All results below come from a machine-learned surrogate that estimates what the named method would give; none is a calculation or measurement. Some random noise has been added.

For a complex of Sc at a site normally held by Si and Al at an interstitial site at nearest-neighbour separation in 3C-SiC, the neutral-pair binding energy (positive when the pair is more stable than its separate neutral parts) expected from ML-predicted HSE06 is about 2.70 eV.
ML-predicted r2SCAN | the Co(0001)/Mo2C(101) (ζ-Fe2N structure) interface with 1.4e15 atoms/cm² of B (remark: not checked against measurements) | separation energy per unit area (after relaxation, impurity kept on the side that minimizes the energy) | 4.3 J/m2
The table lists the ML-predicted r2SCAN work of separation after relaxation for the Cr(110)/rutile-type TiO2(100) boundary decorated with F at 7.4 atoms per nm² (remark: not checked against measurements) as 1.6 J/m².
In the ML-predicted r2SCAN+rVV10 description of Cu(111) bonded to B-ended HfB2(0001) (aluminium diboride structure) with H at an areal density of 5.2 nm^-2 in between (remark: this method has passed no lab check, and failed one on pairs that react), the work of separation after relaxation is about 2.7 J/m².
In the case of the nearest-neighbour pair of interstitial Au and a single Pd interstitial in bixbyite Sc2O3 (remark: all defects neutral), the defect-pair binding energy from ML-predicted HSE06 is 3.9 eV.
The ML-predicted r2SCAN+rVV10 number for the relaxed separation work of the Cr(110)/CaF2(111) (fluorite structure) interface with P at a dose of 3.9e14 cm^-2 (remark: this method failed a lab check: a work of adhesion's change between two substrates) is 0.3 J/m2.
For one Hf atom in an interstitial position at the plane of contact between PtSn and Si(111) (remark: an idealized interface), the dopant segregation energy (best interface site relative to the semiconductor interior, negative if the interface is preferred) at the ML-predicted r2SCAN level of theory is -2.7 eV.
Property: defect-pair binding energy (all species neutral, positive for attraction); system: the N interstitial and an interstitial N atom in adjacent positions in the silicon lattice; ML-predicted HSE06 value: 0.6 eV.
For a substitutional Ag atom as a nearest neighbour of one Li atom in place of a host Si atom in silicon (remark: all defects neutral), we find the ML-predicted HSE06 defect-defect binding energy to be 2.3 eV.
In this work, the pair binding energy (energy of the isolated neutral defects minus that of the neutral pair) for SiGe, ordered as zinc blende (the real alloy is random) with Cu substituting for Si sitting right next to Na on the Si sublattice at the ML-predicted HSE06 level is about 1.01 eV.
If you need the sequential binding energy (energy with which the preformed neutral cluster holds one further neutral interstitial) for the dopant-decorated vacancy Ge3V in silicon after capturing C at an interstitial site, ML-predicted HSE06 gives 5.42 eV.
The ML-predicted HSE06 data give the complex binding energy (sum of the two neutral formation energies minus that of the neutral pair) for a single W interstitial paired with the Co_Ca substitutional defect at nearest-neighbour distance in CaF2 as 3.5 eV.
For the vacancy-centred Be4V cluster in Si (Fd-3m) with a single Co interstitial attached, the sequential binding energy (energy with which the preformed neutral cluster holds one further neutral interstitial) at the ML-predicted HSE06 level of theory is 1.5 eV.
